These calculated values have been blurred a little, so none is exact

Task: estimate the approximate DFT-HSE06 result for C_O–Ti_Ga in β-gallium oxide in C2/m (remark: C_O–Ti_Ga(+6) has rearranged away from the named sites; C_O–Ti_Ga(+6) may not be converged; the host may rearrange around C_O–Ti_Ga(+6); C_O(+5) may not be converged).
Answer: binding energy of the complex for (C_O–Ti_Ga)•••••• from C_O••••• + Ti_Ga• (energy cost of separating the pair) -1.35 eV

Task: estimate the approximate DFT-HSE06 result for Si_Hf–N_i in monoclinic hafnium oxide in P21/c (remark: N_i can rearrange into a lower defect).
Answer: binding energy of the complex for (Si_Hf–N_i)•• from Si_Hf× + N_i•• (energy cost of separating the pair) 1.88 eV

Task: estimate the approximate DFT-HSE06 result for Be_B–v_B in boron nitride (BN) in F-43m (remark: Be_B–v_B(-4) may not be converged; Be_B–v_B can rearrange into a lower defect; v_B(-3) may not be converged).
Answer: binding energy of the complex for (Be_B–v_B)′′′′ from Be_B′ + v_B′′′ (energy cost of separating the pair) -2.41 eV

Q: What does approximate DFT-HSE06 give for Sc on Hf's site next to a vacancy of O in HfZrO4 in Pc (an ordered alloy)?
A: The binding energy of the complex for (Sc_Hf–v_O)•• from Sc_Hf× + v_O•• (energy cost of separating the pair) is 0.26 eV.

Q: What does approximate DFT-HSE06 give for Zn_Si–Co_i in diamond cubic silicon in Fd-3m?
A: The binding energy of the complex for (Zn_Si–Co_i)× from Zn_Si′ + Co_i• (energy cost of separating the pair) is 1.16 eV.

Task: estimate the approximate DFT-HSE06 result for La_Zr–v_O in m-zirconia.
Answer: binding energy of the complex for neutral pair from neutral constituents (energy cost of separating the pair) 4.25 eV

Task: estimate the approximate DFT-HSE06 result for Y_Hf–v_O in hafnium silicate (HfSiO4) in I41/amd.
Answer: binding energy of the complex for (Y_Hf–v_O)′ from Y_Hf′ + v_O× (energy cost of separating the pair) 0.72 eV

Q: What does approximate DFT-HSE06 give for N_O–v_Zn in IGZO (InGaZnO4) in P2/m (atomically ordered alloy) (remark: the host may rearrange around N_O–v_Zn(+5); N_O–v_Zn(+5) may not be converged; N_O–v_Zn can rearrange into a lower defect; N_O(+4) may not be converged; the host may rearrange around v_Zn(+1); a lower state of v_Zn(+1) may be missing)?
A: The binding energy of the complex for (N_O–v_Zn)••••• from N_O•••• + v_Zn• (energy cost of separating the pair) is 3.52 eV.

Task: estimate the approximate DFT-HSE06 result for Ga_As–O_As in zinc-blende gallium arsenide in F-43m.
Answer: binding energy of the complex for (Ga_As–O_As)× from Ga_As′ + O_As• (energy cost of separating the pair) 0.54 eV

Task: estimate the approximate DFT-HSE06 result for Li on Zn's site next to a vacancy of Zn in wurtzite ZnO in P63mc (remark: Li_Zn probably holds its hole too weakly here).
Answer: binding energy of the complex for (Li_Zn–v_Zn)′′ from Li_Zn′ + v_Zn′ (energy cost of separating the pair) -0.04 eV

Task: estimate the approximate DFT-HSE06 result for Ca on Al's site next to a vacancy of O in α-Al2O3 in R-3c.
Answer: binding energy of the complex for neutral pair from neutral constituents (energy cost of separating the pair) 5.24 eV

Q: What does approximate DFT-HSE06 give for In_Ga–Li_Ga in wurtzite gallium nitride in P63mc?
A: The binding energy of the complex for (In_Ga–Li_Ga)× from In_Ga× + Li_Ga× (energy cost of separating the pair) is 0.13 eV.